Crystal  Symmetry  Theory  Predicted energy band gap [eV]
AgMgGaSe3  No. 20  ML-hybrid DFT (HSE06)  2.01
F3PdTe  I41/amd  ML-hybrid DFT (HSE06)  0.00
TiNi2Te2RuO12  No. 15  ML-hybrid DFT (HSE06)  2.02
ScFeIr14  Imma  ML-hybrid DFT (HSE06)  0.00
Rb12SiS3F10  No. 229  ML-hybrid DFT (HSE06)  3.49
ScSbF6  No. 148  ML-DD-RSH-CAM with spin-orbit coupling  7.53
HfVZn2  R-3m  ML-hybrid DFT (HSE06)  0.00
Y10O10TeSe4  No. 164  ML-evGW0  2.52
C12H13ITa2  C2  ML-hybrid DFT (HSE06)  3.01
Y3Zn2Nb3O14  No. 82  ML-hybrid DFT (HSE06)  4.48
Ca4ZrN4  No. 2  ML-hybrid DFT (HSE06)  2.21
Tl3Ga9O2S13  No. 174  ML-hybrid DFT (HSE06)  3.02
Mo6O7  No. 225  ML-hybrid DFT (HSE06)  0.13
Sn3SiO8  No. 14  ML-HSEsol  3.35
Na3HfSi2SnRh2  I-4m2  ML-hybrid DFT (HSE06)  0.00
Sr2RuIO6  Pmn21  ML-hybrid DFT (HSE06)  1.84